Machine-learning estimates, not calculations

At the ML-estimated r2SCAN+rVV10 level, cubic Li$_3$Sb(111) with a cubic K$_2$SiF$_6$(111) overlayer shows a work of separation of 0.4 J/m².
At the ML-estimated r2SCAN+rVV10 level, cubic LaPt$_2$(100) with a cubic Cu$_3$Au(110) overlayer shows a work of separation of 2.9 J/m².
According to ML-estimated r2SCAN+rVV10, sulvanite-type Cu$_3$VSe$_4$(100) with a L12 ScRh$_3$(100) overlayer (remark: this method failed a lab check: work of separation) has a work of separation of 2.1 J/m².
According to ML-estimated r2SCAN+rVV10, Fm-3m MgO(100) on I4/mmm BaO2(001) has a work of separation of 0.5 J/m².
According to ML-estimated r2SCAN+rVV10, hexagonal Mo$_2$GaC(10$\bar{1}$2) with a hexagonal NbN(10$\bar{1}$2) overlayer has a work of separation of 3.9 J/m².
At the ML-estimated r2SCAN+rVV10 level, Cmm2 V2MoO8(010) on R-3m RbTmS2(10-14) shows a work of separation of 0.9 J/m².
At the ML-estimated r2SCAN+rVV10 level, cubic Rb$_2$O(111) with a rhombohedral ZnPdF$_6$(0001) overlayer shows a work of separation of 1.7 J/m².
At the ML-estimated r2SCAN+rVV10 level, P42/nmc ZrO2(100) on P63/mmc Li3P(0001) shows a work of separation of 1.5 J/m².
According to ML-estimated r2SCAN+rVV10, F-43m SiC(110) on R-3m Sr2NI(10-14) has a work of separation of 1.6 J/m².
At the ML-estimated r2SCAN+rVV10 level, P6322 Ni3N(10-11) on P213 RhSi(111) shows a work of separation of 4.1 J/m².
At the ML-estimated r2SCAN+rVV10 level, cubic CeO$_2$(111) with a hexagonal MoS$_2$(0001) overlayer shows a work of separation of 0.4 J/m².
At the ML-estimated r2SCAN+rVV10 level, tetragonal Cr$_5$B$_3$(001) with a B2 TiRe(111) overlayer shows a work of separation of 5.7 J/m².
At the ML-estimated r2SCAN+rVV10 level, rhombohedral RbIO$_3$(11$\bar{2}$0) with a fcc Pb(110) overlayer (remark: this method failed a lab check: work of separation) shows a work of separation of 0.4 J/m².
According to ML-estimated r2SCAN+rVV10, cubic CoO(100) with a tetragonal Ta$_2$Se(001) overlayer (remark: this method failed a lab check: work of separation) has a work of separation of 0.8 J/m².
According to ML-estimated r2SCAN+rVV10, the SiC(10$\bar{1}$0) (4H structure)/Rh(111) interface (remark: this method failed its lab check) has a work of separation of 3.8 J/m².
According to ML-estimated r2SCAN+rVV10, monoclinic Nb$_2$Se(100) with a cubic LaNi$_2$(111) overlayer has a work of separation of 1.9 J/m².
At the ML-estimated r2SCAN+rVV10 level, hexagonal LaCu$_2$(0001) with a CsCl-type TbZn(111) overlayer shows a work of separation of 2.7 J/m².
At the ML-estimated r2SCAN+rVV10 level, Pm-3m ScPt(110) on P-4m2 AlGaAs2(100) [zincblende (110)] (remark: this method failed a lab check: work of separation) shows a work of separation of 1.9 J/m².
According to ML-estimated r2SCAN+rVV10, Fm-3m Pt(110) on P63/mmc TlInS2(10-12) (remark: this method failed a lab check: work of separation) has a work of separation of 2.2 J/m².
According to ML-estimated r2SCAN+rVV10, I41/amd WB(001) on P63/mmc Hf(0001) has a work of separation of 5.2 J/m².
According to ML-estimated r2SCAN+rVV10, the WC-terminated W$_2$C(110) (ζ-Fe2N structure)/In(101) interface (remark: this method has passed no lab check, and failed one on pairs that react) has a work of separation of 2.4 J/m².
At the ML-estimated r2SCAN+rVV10 level, orthorhombic HfGeTe$_4$(010) with a chalcopyrite CaGeN$_2$(001) overlayer shows a work of separation of 0.7 J/m².
According to ML-estimated r2SCAN+rVV10, I-42d CuAlTe2(110) on Fm-3m Rb2Te(110) has a work of separation of 0.5 J/m².
According to ML-estimated r2SCAN+rVV10, orthorhombic CaBr$_2$(100) with a hexagonal TaSi$_2$(10$\bar{1}$1) overlayer (remark: this method failed a lab check: work of separation) has a work of separation of 0.4 J/m².